Estimates for ideal, clean interfaces

Calculations on Pt3Sn(111) on Ta2Si(112) (CuAl2 structure) with ML-estimated r²SCAN+rVV10 (remark: this method has passed no lab check, and failed one on pairs that react) yield an ideal work of separation of 3.87 J m-2.
Calculations on hexagonal NiSb(101̄0) on top of TiSi₂(111) [Fddd] with ML-estimated r²SCAN+rVV10 yield an ideal work of separation of 1.71 J m-2.
With ML-estimated r²SCAN+rVV10, we obtain for Pm-3m YbPd(110) on Pnma La2TiO5(001) (remark: this method failed a lab check: work of separation) an ideal work of separation of 1.5 J m-2.
Calculations on C49 ZrSi₂(021) on top of orthorhombic ZrGe₂(010) with ML-estimated r²SCAN+rVV10 yield an ideal work of separation of 2.35 J m-2.
With ML-estimated r²SCAN+rVV10, we obtain for hexagonal WC(101̄0) on top of rhombohedral KSmS₂(101̄4) (remark: this method failed a lab check: work of separation) an ideal work of separation of 0.91 J m-2.
With ML-estimated r²SCAN+rVV10, we obtain for P63/mmc Zr(0001) on Pm-3m HoTl(100) an ideal work of separation of 2.91 J m-2.
Calculations on cubic ScNiBi(100) on top of tetragonal Ca₄As₂O(001) with ML-estimated r²SCAN+rVV10 yield an ideal work of separation of 1.63 J m-2.
With ML-estimated r²SCAN+rVV10, we obtain for half-Heusler NbFeSb(100) on top of orthorhombic SrHfO₃(010) an ideal work of separation of 1.7 J m-2.
With ML-estimated r²SCAN+rVV10, we obtain for C2/c Cu6Sn5(100) on Fd-3m YNi2(110) an ideal work of separation of 3 J m-2.
With ML-estimated r²SCAN+rVV10, we obtain for the W(110)/TiSi(110) (FeB structure) interface (remark: this method has passed no lab check, and failed one on pairs that react) an ideal work of separation of 3.91 J m-2.
Calculations on TaN(101̄0) [P6̄2m] on top of hexagonal Cd(0001) with ML-estimated r²SCAN+rVV10 yield an ideal work of separation of 2.2 J m-2.
Calculations on hexagonal Zr(0001) on top of tetragonal BaHI(001) with ML-estimated r²SCAN+rVV10 (remark: this method failed a lab check: work of separation) yield an ideal work of separation of 0.73 J m-2.
Calculations on Ba(110) on Sr-ended SrMoO3(001) (cubic perovskite structure) with ML-estimated r²SCAN+rVV10 (remark: this method has passed no lab check, and failed one on pairs that react) yield an ideal work of separation of 0.85 J m-2.
Calculations on the CuPd(110)/HfSi₂(111) (C49 structure) interface with ML-estimated r²SCAN+rVV10 (remark: this method has passed no lab check, and failed one on pairs that react) yield an ideal work of separation of 3.72 J m-2.
With ML-estimated r²SCAN+rVV10, we obtain for hexagonal Ru(101̄0) on top of loellingite FeAs₂(010) (remark: this method failed a lab check: work of separation) an ideal work of separation of 3.22 J m-2.
With ML-estimated r²SCAN+rVV10, we obtain for cubic RuAl(100) on top of tetragonal CoGa₃(001) an ideal work of separation of 5.15 J m-2.
With ML-estimated r²SCAN+rVV10, we obtain for Pm-3m Fe4N(100) on P-3m1 MgO2H2(0001) (remark: this method failed a lab check: work of separation) an ideal work of separation of 0.34 J m-2.
With ML-estimated r²SCAN+rVV10, we obtain for face-centered cubic Au(111) on top of MAX-phase Ti₂GaN(0001) an ideal work of separation of 4.8 J m-2.
With ML-estimated r²SCAN+rVV10, we obtain for tetragonal AlGaAs₂(100) [zincblende (110)] on top of tetragonal TlAlF₄(001) an ideal work of separation of 0.19 J m-2.
With ML-estimated r²SCAN+rVV10, we obtain for hexagonal MoP(0001) on top of hexagonal ZnO(0001)A (remark: this method failed a lab check: work of separation) an ideal work of separation of 3.54 J m-2.
With ML-estimated r²SCAN+rVV10, we obtain for cubic YB₁₂(110) on top of cubic Ca(100) an ideal work of separation of 2.6 J m-2.
With ML-estimated r²SCAN+rVV10, we obtain for Nb(110) on MoO2(100) (tugarinovite structure) (remark: this method has passed no lab check, and failed one on pairs that react) an ideal work of separation of 3.15 J m-2.
Calculations on orthorhombic BaBr₂(101) on top of orthorhombic MgGeN₂(100) with ML-estimated r²SCAN+rVV10 yield an ideal work of separation of 0.88 J m-2.
With ML-estimated r²SCAN+rVV10, we obtain for tetragonal CuAl₂(211) on top of orthorhombic Cu₂SnTe₃(010) an ideal work of separation of 1.07 J m-2.
Calculations on the Mg(0001)/OsB₂(210) (ruthenium diboride structure) interface with ML-estimated r²SCAN+rVV10 (remark: this method has passed no lab check, and failed one on pairs that react) yield an ideal work of separation of 2.43 J m-2.
With ML-estimated r²SCAN+rVV10, we obtain for cubic LiBr(110) on top of cubic TbNiSb(110) an ideal work of separation of 0.65 J m-2.
Calculations on cubic NiAl(110) on top of orthorhombic Cu₂SnTe₃(010) with ML-estimated r²SCAN+rVV10 yield an ideal work of separation of 1.25 J m-2.
Calculations on tetragonal SnO₂(101) on top of tetragonal ScPO₄(110) with ML-estimated r²SCAN+rVV10 yield an ideal work of separation of 1.38 J m-2.
Calculations on P63/mcm Nb5N6(0001) on Pm-3m YAg(110) with ML-estimated r²SCAN+rVV10 yield an ideal work of separation of 2.08 J m-2.
Calculations on P6/mmm YbSi2(10-11) on F-43m ScPdSb(110) with ML-estimated r²SCAN+rVV10 (remark: this method failed a lab check: work of separation) yield an ideal work of separation of 1.72 J m-2.
With ML-estimated r²SCAN+rVV10, we obtain for hexagonal AuSn(101̄1) on top of tetragonal BaNb₇O₉(001) an ideal work of separation of 1.04 J m-2.
Calculations on Cu3Au-type NbIr₃(111) on top of cubic GaP(110) with ML-estimated r²SCAN+rVV10 (remark: this method failed a lab check: work of separation) yield an ideal work of separation of 2.79 J m-2.